compound  symmetry  system  functional  lattice thermal conductivity [W/mK]
BaGa2O(AsO4)2  C2  at 300 K  ML-r2SCAN+U  2.02
SrAu2GeS4  C222_1  at 300 K  ML-DFT (r2SCAN)  0.84
Ca3La2Mg6In4N12  P-1  at 300 K  ML-DFT (r2SCAN)  2.82
LuBiO3  Pnma  at 300 K  ML-r2SCAN+U  4.4
Sr5CaS6  C2/m  at 300 K  ML-r2SCAN+rVV10  7.9
PbAl2Sb2O7  R32  at 300 K  ML-DFT (r2SCAN)  2.07
BaNb2SiO8  P-3  at 300 K  ML-DFT (r2SCAN)  2.18
alpha-lithia  -  at 300 K  ML-DFT (r2SCAN)  22.4
Cs8NiPt3S8  Fmmm  at 300 K  ML-r2SCAN+rVV10  0.92
UTaNO4  P2_1/c  at 300 K  ML-DFT (r2SCAN)  4.5
Sr2MgSbAs  Cmc21  at 300 K  ML-r2SCAN+rVV10  2.64
MgAu2O4  I4_1/amd  at 300 K  ML-DFT (r2SCAN)  15.0
Cu3As2O8  P-1  at 300 K  ML-DFT (r2SCAN)  6.8
LiLa2SbO6  P21/c  at 300 K  ML-r2SCAN+rVV10  2.72
Ba3Sr3Te3N2  P21  at 300 K  ML-r2SCAN+rVV10  0.96
SiBi2Se2O3  P-42m  at 300 K  ML-DFT (r2SCAN)  1.21
Ca2Si3O8  C2/m  at 300 K  ML-DFT (r2SCAN)  7.5
Be7SnTe8  P3m1  at 300 K  ML-r2SCAN+rVV10  12.7
Li2PdSb2O7  Imma  at 300 K  ML-DFT (r2SCAN)  10.9
Li3AlMo2O6(TaO4)2  P-1  at 300 K  ML-DFT (r2SCAN)  2.35
Rb4K2CuSi2O8  P4_2/mnm  at 300 K  ML-DFT (r2SCAN)  1.07
Ba7SrIr7O23  P-3m1  at 300 K  ML-DFT (r2SCAN)  2.01
Ni2CoSeO6  R3  at 300 K  ML-r2SCAN+U  12.8
ordered LiGaSe1.5Te0.5  C2  at 300 K  ML-DFT (r2SCAN)  6.9